Values estimated by a neural network for materials that may not exist (not calculations)

Hf6C4As (space group Cmcm) was studied in ML-r2SCAN, where its rms band velocity at the Fermi level equals 4.71 ×10⁵ m/s. U2ZrCo2B2C3 (space group I4/mmm) was studied in ML-r2SCAN, where its rms band velocity at the Fermi level equals 2.15 ×10⁵ m/s. Cd2Ca (space group P42/mnm, no. 136) was studied in ML-r2SCAN, where its rms band velocity at the Fermi level equals 6.98 ×10⁵ m/s. Within ML-r2SCAN, PdNiGa2ZnMg (space group Pmmm, no. 47) is found to have an rms band velocity at the Fermi level of 8.0 ×10⁵ m/s. Within ML-r2SCAN, Ir2ZrMg (space group P4/mmm, no. 123) is found to have an rms band velocity at the Fermi level of 6.76 ×10⁵ m/s. Sn5In5Ca2 (space group P-1, no. 2) was studied in ML-r2SCAN, where its rms band velocity at the Fermi level equals 7.41 ×10⁵ m/s. CuZn4In (space group P4/mmm) was studied in ML-r2SCAN, where its rms band velocity at the Fermi level equals 13.2 ×10⁵ m/s. PdRh3Sc4 (space group I4/mmm, no. 139) was studied in ML-r2SCAN, where its rms band velocity at the Fermi level equals 5.40 ×10⁵ m/s. Within ML-r2SCAN, Sc6C2SeO3 (space group C2/m, no. 12) is found to have an rms band velocity at the Fermi level of 4.76 ×10⁵ m/s. Sn3AgHf5 (space group P63/mcm, no. 193) was studied in ML-r2SCAN, where its rms band velocity at the Fermi level equals 3.26 ×10⁵ m/s. Within ML-r2SCAN, La2Rh4AuAs3 (space group P-4m2) is found to have an rms band velocity at the Fermi level of 4.09 ×10⁵ m/s. Pt3Ir5 (space group Pmm2, no. 25) was studied in ML-r2SCAN, where its rms band velocity at the Fermi level equals 4.34 ×10⁵ m/s. Within ML-r2SCAN, CaCu5Se4 (space group Immm, no. 71) is found to have an rms band velocity at the Fermi level of 3.32 ×10⁵ m/s. Pt2PdGe (space group Fmmm) was studied in ML-r2SCAN, where its rms band velocity at the Fermi level equals 4.02 ×10⁵ m/s. CuAgPt2 (space group P4/mmm, no. 123) was studied in ML-r2SCAN, where its rms band velocity at the Fermi level equals 7.17 ×10⁵ m/s. Within ML-r2SCAN, Au5Pd5Zr2 (space group C2/m, no. 12) is found to have an rms band velocity at the Fermi level of 4.65 ×10⁵ m/s. Within ML-r2SCAN, Ga3Zn4PdSr2 (space group P-4m2, no. 115) is found to have an rms band velocity at the Fermi level of 6.65 ×10⁵ m/s. Within ML-r2SCAN, SnHgRe (space group P63mc, no. 186) is found to have an rms band velocity at the Fermi level of 4.38 ×10⁵ m/s. Pt5Au2 (space group C2/m) was studied in ML-r2SCAN, where its rms band velocity at the Fermi level equals 3.29 ×10⁵ m/s. SnRh3Zn3 (space group R-3m, no. 166) was studied in ML-r2SCAN, where its rms band velocity at the Fermi level equals 6.49 ×10⁵ m/s. Y5Co4Si14 (space group P21/c) was studied in ML-r2SCAN, where its rms band velocity at the Fermi level equals 2.70 ×10⁵ m/s. Al3Sc5 (space group P63/mcm, no. 193) was studied in ML-r2SCAN, where its rms band velocity at the Fermi level equals 1.67 ×10⁵ m/s. Within ML-r2SCAN, YRh6GeP3 (space group P-6) is found to have an rms band velocity at the Fermi level of 2.61 ×10⁵ m/s. Within ML-r2SCAN, Ta8RbC4Se8 (space group R3m, no. 160) is found to have an rms band velocity at the Fermi level of 4.92 ×10⁵ m/s. Within ML-r2SCAN+rVV10, Bi5Ba8Sb (space group I-4, no. 82) is found to have an rms band velocity at the Fermi level of 1.88 ×10⁵ m/s. Within ML-r2SCAN+rVV10, RuLaGe (space group P4/nmm, no. 129) is found to have an rms band velocity at the Fermi level of 3.39 ×10⁵ m/s. Ga12LaCaAsP (space group P4/mmm, no. 123) was studied in ML-r2SCAN, where its rms band velocity at the Fermi level equals 7.82 ×10⁵ m/s. Al3Pd2Sc2 (space group C2/m, no. 12) was studied in ML-r2SCAN, where its rms band velocity at the Fermi level equals 4.33 ×10⁵ m/s. Sn3CoRh4La2 (space group P-4m2, no. 115) was studied in ML-r2SCAN, where its rms band velocity at the Fermi level equals 3.06 ×10⁵ m/s. Within ML-r2SCAN+rVV10, Ba2PdAu3Bi4 (space group C222) is found to have an rms band velocity at the Fermi level of 5.95 ×10⁵ m/s. Within ML-r2SCAN, SScPt (space group Amm2) is found to have an rms band velocity at the Fermi level of 5.69 ×10⁵ m/s. AlAu2Sr (space group P63/mmc, no. 194) was studied in ML-r2SCAN, where its rms band velocity at the Fermi level equals 9.0 ×10⁵ m/s.